Estimates, from a fitted model

Columns: ML-estimated atomic volume [Å³ per atom]; ML-estimated enthalpy of formation [eV/atom]
Cs3FeSn4 intermetallic = 40.0 -0.28
Rb4CFO = 27.1 -1.39
Nd2Sc3In5 = 25.0 -0.58
Ru4O4N2S4Br3 = 19.60 -0.53
YPWO7 = 13.72 -2.82
ErP2N2 = 13.75 -1.00
potassium indium selenide K2In2Se7 = 29.7 -0.74
Cs4Mg2Sb2Se7 = 36.0 -1.10
Bi2B5H21 = 11.53 0.07
thulium zinc germanide Tm2Zn6Ge3 = 17.89 -0.43
sodium gold sulfide Na4Au6S5 = 21.9 -0.56
CoRe2H8O12 [P-1] = 10.70 -1.25
AlSnRh = 17.83 -0.65
RbZnInH0.2F5.8 = 14.96 -2.75
GdCoO3 = 10.54 -2.59
LiGaSn intermetallic = 21.1 -0.26
gallium indium telluride Ga0.2In0.8Te = 30.4 -0.38
Cu2H8Cl5N4 = 12.85 -0.31
Eu0.01Pr1.99F2Mg [P4/mbm] = 20.4 -2.50
Tl3CuTeO9 = 12.80 -0.93
KNa4B5O10 [P21/c] = 11.49 -2.53
Er2SnRu intermetallic = 22.2 -0.68
Ni0.3Mn0.7Ga2O4 = 10.73 -2.18
dysprosium aluminum copper sulfide Dy3AlCuS7 = 20.3 -1.84
iron yttrium vanadium oxide Fe0.72Y0.28V2O4 [I41/amd] = 10.77 -2.49
silver tin mercury sulfide Ag2SnHgS4 = 24.3 -0.30
NdTl2Cl5 = 28.7 -1.87
lithium aluminum fluoride Li2AlF5 = 10.02 -3.61
KYO2 = 15.93 -3.09
Ca2CeMnN4 = 13.93 -1.30
NdKFeC6N6 = 18.18 -0.23
Cs2YCuBr2Cl5 = 30.5 -2.00